Machine-learning estimates, not calculations

Calculations on I4/mmm Pt2Si(100) on I4/mcm Cr5B3(112) with surrogate r2SCAN+rVV10 yield a separation work of 4.3 J/m2.
Calculations on CsCl-type YbIn(100) covered by pyrite-type PdAs2(100) with surrogate r2SCAN+rVV10 yield a separation work of 2.4 J/m2.
Calculations on rhombohedral NaBiO3(0001) covered by orthorhombic TiGe2(001) with surrogate r2SCAN+rVV10 (remark: this method failed a lab check: work of separation) yield a separation work of 4.1 J/m2.
With surrogate r2SCAN+rVV10, we obtain for Im-3m Na(111) on R-3m Pt2Te3(0001) a separation work of 0.8 J/m2.
With surrogate r2SCAN+rVV10, we obtain for pyrochlore Bi2Ir2O7(100) covered by tetragonal WSi2(001) a separation work of 2.4 J/m2.
With surrogate r2SCAN+rVV10, we obtain for half-Heusler DyNiSb(100) covered by defect chalcopyrite ZnIn2Te4(100) a separation work of 1.3 J/m2.
With surrogate r2SCAN+rVV10, we obtain for orthorhombic LaYO3(001) covered by B2 YAg(110) (remark: this method failed a lab check: work of separation) a separation work of 1.9 J/m2.
Calculations on Cmm2 V2MoO8(010) on F-43m GaP(110) with surrogate r2SCAN+rVV10 yield a separation work of 1.3 J/m2.
With surrogate r2SCAN+rVV10, we obtain for L10 MnPt(110) covered by bcc Cr(110) a separation work of 4.2 J/m2.
Calculations on cation-ordered rock-salt Li3NbO4(100) covered by bcc Cr(100) with surrogate r2SCAN+rVV10 (remark: this method failed a lab check: work of separation) yield a separation work of 2.2 J/m2.
With surrogate r2SCAN+rVV10, we obtain for rhombohedral Ba2NF(0001) covered by TaN(10-10) [P-6m2] (remark: this method failed a lab check: work of separation) a separation work of 1 J/m2.
Calculations on trigonal BaZnO2(01-12) covered by bcc Na(100) with surrogate r2SCAN+rVV10 (remark: this method failed a lab check: work of separation) yield a separation work of 0.6 J/m2.
Calculations on cubic LiBr(100) covered by hexagonal NiSb(10-10) with surrogate r2SCAN+rVV10 (remark: this method failed a lab check: work of separation) yield a separation work of 0.2 J/m2.
Calculations on monoclinic LuNbO4(010) covered by rhombohedral Ni3C(11-23) with surrogate r2SCAN+rVV10 (remark: this method failed a lab check: work of separation) yield a separation work of 1 J/m2.
Calculations on tetragonal InGaAs2(001) [zincblende (100)] covered by orthorhombic LaYO3(100) with surrogate r2SCAN+rVV10 yield a separation work of 1.1 J/m2.
Calculations on cubic PbS(100) covered by cubic LaTe(100) with surrogate r2SCAN+rVV10 (remark: this method failed a lab check: work of separation) yield a separation work of 1 J/m2.
Calculations on hexagonal CdS(10-10) covered by tetragonal Ti4O5(001) with surrogate r2SCAN+rVV10 (remark: this method failed a lab check: work of separation) yield a separation work of 1 J/m2.
With surrogate r2SCAN+rVV10, we obtain for MAX-phase Zr2InN(0001) covered by MAX-phase Ti2GaN(10-10) a separation work of 2 J/m2.
With surrogate r2SCAN+rVV10, we obtain for perovskite Ti3AlC(110) covered by cubic FeCo(110) a separation work of 4.5 J/m2.
With surrogate r2SCAN+rVV10, we obtain for orthorhombic Si2CN4(100) covered by trigonal Li2ZrF6(10-10) a separation work of 1 J/m2.
Calculations on cubic InP(111)A covered by rhombohedral SrSn2As2(0001) with surrogate r2SCAN+rVV10 (remark: this method failed a lab check: work of separation) yield a separation work of 0.9 J/m2.
With surrogate r2SCAN+rVV10, we obtain for P63/mmc Hf3Al3C5(0001) on Pm-3m MgPd(111) a separation work of 3 J/m2.
Calculations on L10 MnPt(001) covered by delafossite PtCoO2(0001) with surrogate r2SCAN+rVV10 yield a separation work of 5.8 J/m2.
With surrogate r2SCAN+rVV10, we obtain for bcc Ta(110) covered by cubic RhSi(110) a separation work of 4.4 J/m2.